Surrogate-model predictions

According to surrogate r2SCAN+rVV10, the tetragonal Pd$_4$Se (100)/rhombohedral LaCuO$_3$ (10$\bar{1}$4) interface has a separation work of 1.9 J/m^2.
According to surrogate r2SCAN+rVV10, Fd-3m Fe3O4(111) on Fm-3m Ag(111) has a separation work of 1.38 J/m^2.